Throughout this document, values are a machine-learned model's estimates of what the named functional would produce, not calculations or measurements. Some random noise has been added.

At the ML-HSE06 level, the interstitial trapping energy (energy before capture minus energy after, neutral charge states throughout) for Ge containing a single Pd interstitial attached to a vacancy decorated with four Mg on adjacent substitutional sites is 2.4 eV.
The interstitial trapping energy (energy before capture minus energy after, neutral charge states throughout) obtained with ML-HSE06 for Ge (Fd-3m) containing an extra Nb atom between lattice sites attached to the vacancy-dopant cluster Al3V is about 2.2 eV.
With the ML-HSE06 functional, the association energy (energy released on pairing, with all species neutral) for SiGe (F-43m) with Au substituting for Ge sitting right next to the Co_i defect works out to 1.1 eV.
In the ML-HSE06 description of a single P atom replacing Ge and a single C atom replacing Ge in adjacent positions in the SiGe (F-43m) lattice (remark: all defects neutral), the binding energy is 0.58 eV.
The entry for a single Ta interstitial added to a vacant site bordered by four Se in substitutional positions in silicon records the ML-HSE06 capture energy (drop in energy on adding one neutral interstitial to the neutral cluster) as 1.1 eV.
